Estimates, from a fitted model

Columns: ML-estimated lattice thermal conductivity [W/m·K]; ML-estimated Debye temperature Θ_D [K]; ML-estimated highest optical phonon frequency [cm⁻¹]; ML-estimated incompressibility [GPa]
BaHgGa: 1.2 150 150 37
SmBe<sub>2</sub>P<sub>2</sub>: 12 470 556 90
Cu<sub>0.12</sub>Ag<sub>0.88</sub>InTe<sub>2</sub>: 1.2 160 178 36
Zn<sub>3</sub>GeO: 2.1 250 365 78
CaK<sub>1.17</sub>Ni<sub>0.7</sub>As<sub>2</sub>: 1.8 220 319 31
TiSeO: 3.8 300 581 51
S3F: 2.2 200 622 10
ZrAs<sub>0.9</sub>La<sub>0.1</sub>Pd: 3.3 290 255 140